Estimates for ideal, clean interfaces

Crystal & Functional & Remark & Interface separation energy [J/m2] \\
\hline
B2 YAg(111) on a cubic thorium mononitride (100) substrate & ML-estimated r2SCAN+rVV10 & - & 1.85 \\
cubic scandium monosulfide (100) on a hexagonal tungsten carbide (10-11) substrate & ML-estimated r2SCAN+rVV10 & - & 3 \\
I4/mmm SrGa4(112) on Pnma TiSi(001) & ML-estimated r2SCAN+rVV10 & - & 1.74 \\
hexagonal Zr5Al3C(10-10) on an orthorhombic lanthanum indate (100) substrate & ML-estimated r2SCAN+rVV10 & this method failed a lab check: work of separation & 3.17 \\
Fm-3m Rh(100) on Pnma NaMgF3(010) & ML-estimated r2SCAN+rVV10 & this method failed a lab check: work of separation & 0.78 \\
monoclinic Ni3Sn4(100) on a trigonal magnesium iodide (01-11) substrate & ML-estimated r2SCAN+rVV10 & this method failed a lab check: work of separation & 0.82 \\
hexagonal aluminum diboride (0001) on a trigonal silver subfluoride (01-11) substrate & ML-estimated r2SCAN+rVV10 & - & 2.31 \\
cubic hafnium nitride (100) on an orthorhombic iron diselenide (010) substrate & ML-estimated r2SCAN+rVV10 & this method failed a lab check: work of separation & 1.59 \\